Neural-network predictions for known or invented materials (not first-principles results)

With ML-HSE06 + spin-orbit coupling, we obtain for a GaAs$_{1-x}$Sb$_{x}$ (x = 0.875)/In$_{0.125}$Ga$_{0.875}$As$_{0.875}$Sb$_{0.125}$ heterostructure, strained to GaSb (001) (remark: this method failed a lab check) a hole barrier from the first layer into the second of 0.16 eV.
With ML-HSE06 + spin-orbit coupling, we obtain for a Ge$_{1-x}$Sn$_{x}$ (x = 0.0625)/Si$_{1-x}$Ge$_{x}$ (x = 0.1875) heterostructure, strained to Si (001) (remark: this method failed a lab check) a hole barrier from the first layer into the second of 1.00 eV.
With ML-HSE06 + spin-orbit coupling, we obtain for a GaAs$_{1-x}$Sb$_{x}$ (x = 0.75)/In$_{0.75}$Al$_{0.25}$As$_{0.25}$P$_{0.75}$ heterostructure, strained to InAs (001) (remark: this method failed a lab check) a hole barrier from the first layer into the second of 0.74 eV.
With ML-HSE06 + spin-orbit coupling, we obtain for a Si$_{0.03125}$Ge$_{0.875}$Sn$_{0.09375}$/Si$_{0.5625}$Ge$_{0.3125}$Sn$_{0.125}$ heterostructure, strained to Ge (001) (remark: this method failed a lab check) a hole barrier from the first layer into the second of 0.45 eV.
Calculations on a Cd$_{x}$Mg$_{1-x}$Se (x = 0.4375)/Hg$_{x}$Mg$_{1-x}$Se (x = 0.1875) heterostructure, strained to InP (001) with ML-HSE06 + spin-orbit coupling (remark: this method failed a lab check) yield a hole barrier from the first layer into the second of 0.02 eV.
With ML-HSE06 + spin-orbit coupling, we obtain for AlAs0.75P0.25/Zn0.625Cd0.375Se on InP(001) (remark: this method failed a lab check) a hole barrier from the first layer into the second of 0.46 eV.
With ML-HSE06 + spin-orbit coupling, we obtain for Cd0.5Mg0.5Se0.75Te0.25/Al0.1875Ga0.8125As0.125Sb0.875 on AlAs(110) (remark: this method failed a lab check) a hole barrier from the first layer into the second of -1.53 eV.
Calculations on an In$_{x}$Al$_{1-x}$As (x = 0.625)/Si$_{1-x}$Ge$_{x}$ (x = 0.5) heterostructure, strained to GaAs (110) with ML-HSE06 + spin-orbit coupling (remark: this method failed a lab check) yield a hole barrier from the first layer into the second of -0.14 eV.
With ML-HSE06 + spin-orbit coupling, we obtain for an AlAs/GaP heterostructure, strained to InP (001) (remark: this method failed a lab check) a hole barrier from the first layer into the second of -0.35 eV.
Calculations on a GaAs$_{1-x}$P$_{x}$ (x = 0.125)/Al$_{x}$Ga$_{1-x}$As (x = 0.75) heterostructure, strained to In$_{0.9375}$Al$_{0.0625}$As (001) with ML-HSE06 + spin-orbit coupling (remark: this method failed a lab check) yield a hole barrier from the first layer into the second of 0.39 eV.
With ML-HSE06 + spin-orbit coupling, we obtain for an Al$_{0.875}$Ga$_{0.125}$As$_{0.9375}$P$_{0.0625}$/Al$_{x}$Ga$_{1-x}$As (x = 0.75) heterostructure, strained to AlAs (001) (remark: this method failed a lab check) a hole barrier from the first layer into the second of -0.10 eV.
Calculations on a Si$_{1-x}$Sn$_{x}$ (x = 0.875)/Si$_{1-x}$Ge$_{x}$ (x = 0.9375) heterostructure, strained to Si$_{0.5}$Ge$_{0.5}$ (001) with ML-HSE06 + spin-orbit coupling (remark: this method failed a lab check) yield a hole barrier from the first layer into the second of 0.36 eV.
With ML-HSE06 + spin-orbit coupling, we obtain for an In$_{x}$Ga$_{1-x}$As (x = 0.5)/Zn$_{x}$Mg$_{1-x}$Se (x = 0.3125) heterostructure, strained to Ge (110) (remark: this method failed a lab check) a hole barrier from the first layer into the second of 1.68 eV.
With ML-HSE06 + spin-orbit coupling, we obtain for In0.0625Al0.9375P/Al0.0625Ga0.9375As on GaAs(001) (remark: this method failed a lab check) a hole barrier from the first layer into the second of -0.85 eV.
With ML-HSE06 + spin-orbit coupling, we obtain for an AlP$_{1-x}$Sb$_{x}$ (x = 0.0625)/In$_{x}$Ga$_{1-x}$P (x = 0.3125) heterostructure, strained to GaP (001) (remark: this method failed a lab check) a hole barrier from the first layer into the second of -0.31 eV.
With ML-HSE06 + spin-orbit coupling, we obtain for a GaAs$_{1-x}$P$_{x}$ (x = 0.125)/Si$_{1-x}$Ge$_{x}$ (x = 0.21875) heterostructure, strained to Al$_{0.875}$Ga$_{0.125}$As (001) (remark: this method failed a lab check) a hole barrier from the first layer into the second of -0.07 eV.
Calculations on In0.75Al0.25P/In0.5Ga0.5P on Si(001) with ML-HSE06 + spin-orbit coupling (remark: this method failed a lab check) yield a hole barrier from the first layer into the second of -0.02 eV.
With ML-HSE06 + spin-orbit coupling, we obtain for an Al$_{x}$Ga$_{1-x}$N (x = 0.625)/In$_{x}$Ga$_{1-x}$N (x = 0.25) heterostructure, strained to GaN (10$\bar{1}$0) (remark: this method failed a lab check) a hole barrier from the first layer into the second of -0.57 eV.
Calculations on an Al$_{x}$Ga$_{1-x}$Sb (x = 0.9375)/In$_{x}$Al$_{1-x}$P (x = 0.125) heterostructure, strained to In$_{0.25}$Ga$_{0.75}$As (001) with ML-HSE06 + spin-orbit coupling (remark: this method failed a lab check) yield a hole barrier from the first layer into the second of 1.33 eV.
With ML-HSE06 + spin-orbit coupling, we obtain for an Al$_{x}$Ga$_{1-x}$As (x = 0.5)/ZnSe$_{1-x}$Te$_{x}$ (x = 0.1875) heterostructure, strained to GaAs (110) (remark: this method failed a lab check) a hole barrier from the first layer into the second of 0.37 eV.
Calculations on an In$_{x}$Al$_{1-x}$As (x = 0.4375)/Al$_{x}$Ga$_{1-x}$As (x = 0.75) heterostructure, strained to AlAs (001) with ML-HSE06 + spin-orbit coupling (remark: this method failed a lab check) yield a hole barrier from the first layer into the second of 0.25 eV.
Calculations on a Cd$_{x}$Mg$_{1-x}$S (x = 0.9375)/CdS$_{1-x}$Se$_{x}$ (x = 0.5625) heterostructure, strained to InP (001) with ML-HSE06 + spin-orbit coupling (remark: this method failed a lab check) yield a hole barrier from the first layer into the second of -0.45 eV.
With ML-HSE06 + spin-orbit coupling, we obtain for In0.375Ga0.625As0.6875Sb0.3125/InAs0.9375Sb0.0625 on InP(001) (remark: this method failed a lab check) a hole barrier from the first layer into the second of 0.12 eV.
Calculations on an In$_{x}$Ga$_{1-x}$Sb (x = 0.25)/Al$_{0.25}$Ga$_{0.75}$As$_{0.25}$Sb$_{0.75}$ heterostructure, strained to GaSb (001) with ML-HSE06 + spin-orbit coupling (remark: this method failed a lab check) yield a hole barrier from the first layer into the second of 0.24 eV.
With ML-HSE06 + spin-orbit coupling, we obtain for an In$_{x}$Ga$_{1-x}$P (x = 0.4375)/Al$_{0.625}$Ga$_{0.375}$As$_{0.4375}$Sb$_{0.5625}$ heterostructure, strained to GaAs (110) (remark: this method failed a lab check) a hole barrier from the first layer into the second of -0.96 eV.
With ML-HSE06 + spin-orbit coupling, we obtain for an In$_{x}$Ga$_{1-x}$Sb (x = 0.1875)/In$_{0.8125}$Al$_{0.1875}$As$_{0.5}$Sb$_{0.5}$ heterostructure, strained to InP (001) (remark: this method failed a lab check) a hole barrier from the first layer into the second of 0.37 eV.
Calculations on an InAs$_{1-x}$Sb$_{x}$ (x = 0.125)/In$_{x}$Al$_{1-x}$P (x = 0.5625) heterostructure, strained to In$_{0.3125}$Al$_{0.6875}$P (001) with ML-HSE06 + spin-orbit coupling (remark: this method failed a lab check) yield a hole barrier from the first layer into the second of 1.25 eV.
With ML-HSE06 + spin-orbit coupling, we obtain for In0.9375Ga0.0625Sb/In0.875Ga0.125Sb on InAs0.1875Sb0.8125(001) (remark: this method failed a lab check) a hole barrier from the first layer into the second of 0.01 eV.
Calculations on an Al$_{0.3125}$Ga$_{0.6875}$As$_{0.875}$P$_{0.125}$/Zn$_{x}$Mg$_{1-x}$S (x = 0.875) heterostructure, strained to GaAs (001) with ML-HSE06 + spin-orbit coupling (remark: this method failed a lab check) yield a hole barrier from the first layer into the second of 1.34 eV.
Calculations on an In$_{x}$Ga$_{1-x}$As (x = 0.5)/In$_{x}$Ga$_{1-x}$As (x = 0.375) heterostructure, strained to GaAs$_{0.75}$Sb$_{0.25}$ (001) with ML-HSE06 + spin-orbit coupling (remark: this method failed a lab check) yield a hole barrier from the first layer into the second of 0.03 eV.
With ML-HSE06 + spin-orbit coupling, we obtain for a CdS$_{1-x}$Se$_{x}$ (x = 0.5)/In$_{0.6875}$Al$_{0.3125}$As$_{0.6875}$Sb$_{0.3125}$ heterostructure, strained to InP (001) (remark: this method failed a lab check) a hole barrier from the first layer into the second of -1.37 eV.
With ML-HSE06 + spin-orbit coupling, we obtain for an In$_{x}$Ga$_{1-x}$As (x = 0.375)/In$_{x}$Al$_{1-x}$As (x = 0.125) heterostructure, strained to Si$_{0.5}$Ge$_{0.5}$ (001) (remark: this method failed a lab check) a hole barrier from the first layer into the second of 0.57 eV.